Machine-learning estimates, not calculations

| formula | theory | remark | work of separation (WoS) [J/m2] |
|---|---|---|---|
| Ta3B2(100) [P4/mbm]/CaMoO4(112) [I41/a] | estimated r2SCAN+rVV10 | this method failed a lab check: work of separation | 1.93 |
| Fm-3m Co2FeSi(111) on Fm-3m ZrC(100) | estimated r2SCAN+rVV10 | - | 3.74 |
| ScGe2(021) [Cmcm]/MgI2(01-11) [P-3m1] | estimated r2SCAN+rVV10 | this method failed a lab check: work of separation | 0.47 |
| Pm-3m PaIr3(111) on Imma BaAg2(011) | estimated r2SCAN+rVV10 | - | 2.13 |
| Pt2Si(101) [I4/mmm]/FeSe2(010) [Pnnm] | estimated r2SCAN+rVV10 | this method failed a lab check: work of separation | 1.42 |
| Fm-3m Al(110) on F-43m TiNiSn(110) | estimated r2SCAN+rVV10 | this method failed a lab check: work of separation | 2.79 |
| Sc3InN(100) [Pm-3m]/CuAlS2(110) [I-42d] | estimated r2SCAN+rVV10 | this method failed a lab check: work of separation | 1.7 |
| Cmcm CrB(111) on P-4m2 AlInAs2(100) [zincblende (110)] | estimated r2SCAN+rVV10 | this method failed a lab check: work of separation | 1.81 |
| Ti(0001) [P63/mmc]/YbSi2(10-11) [P6/mmm] | estimated r2SCAN+rVV10 | - | 3.32 |
| P4/mmm CoPt(001) on Pmmn Cu3Ge(100) | estimated r2SCAN+rVV10 | - | 3.68 |
| Nb3S4(11-20) [P63/m]/TiTe2(0001) [P-3m1] | estimated r2SCAN+rVV10 | - | 0.33 |
| PbTiO3(100) [P4mm]/Ag3AsSe3(11-20) [R3c] | estimated r2SCAN+rVV10 | - | 0.5 |
| TiRe(100) [Pm-3m]/CdS(11-20) [P63mc] | estimated r2SCAN+rVV10 | this method failed a lab check: work of separation | 2.31 |
| I4/mmm TiAl3(001) on Pnma MoO3(100) | estimated r2SCAN+rVV10 | this method failed a lab check: work of separation | 3.1 |
| RuB2(110) [Pmmn]/MgS(100) [Fm-3m] | estimated r2SCAN+rVV10 | this method failed a lab check: work of separation | 0.85 |
| LaZn5(10-10) [P6/mmm]/MgGeAs2(110) [I-42d] | estimated r2SCAN+rVV10 | this method failed a lab check: work of separation | 1.96 |